Surrogate-model predictions

Calculations on a Fe(110)/SrTe(100) stack with ML-estimated r2SCAN+rVV10 (remark: this method failed a lab check: work of separation) yield a work of interfacial separation of 1.13 J m⁻².